Surrogate-model predictions

Q: What does surrogate HSE06 give for the Cl_O-Zr_Sn complex in rutile SnO2 (#136)?
A: The pairing energy (> 0 is attractive) for (Cl_O-Zr_Sn)••• formed from Cl_O•• + Zr_Sn• is 0.18 eV.

Q: What does ML-estimated HSE06 give for the In_C-V_Si complex in 4H-SiC?
A: The pairing energy (> 0 is attractive) for n-type limit, EF = Ec is 2.6 eV.

Q: What does estimated HSE06 give for the In_Zn-Nb_Zn complex in zinc oxide (ZnO)?
A: The pairing energy (> 0 is attractive) for (In_Zn-Nb_Zn)•••• formed from In_Zn• + Nb_Zn••• is -1.28 eV.

Task: estimate the ML-HSE06 result for the Pt_Si-Si_i complex in Si.
Answer: pairing energy (> 0 is attractive) for n-type limit, EF = Ec 2.38 eV

Q: What does ML-estimated HSE06 give for F on O's site next to W on Zr's site in monoclinic ZrO2 (P21/c)?
A: The pairing energy (> 0 is attractive) for n-type limit, EF = Ec is 0.39 eV.

Task: estimate the ML-predicted HSE06 result for the As_In-Zn_Ga complex in indium gallium zinc oxide (InGaZnO4) (#10) (an ordered alloy).
Answer: pairing energy (> 0 is attractive) for (As_In-Zn_Ga)• formed from As_In•• + Zn_Ga′ 0.73 eV

Task: estimate the surrogate HSE06 result for the Al_Ge-Ti_Ge complex in hexagonal GeO2.
Answer: pairing energy (> 0 is attractive) for neutral defects 0.21 eV

Q: What does estimated HSE06 give for C on O's site next to P on Hf's site in monoclinic HfO2 (P21/c)?
A: The pairing energy (> 0 is attractive) for (C_O-P_Hf)′ formed from C_O′′ + P_Hf• is 2.57 eV.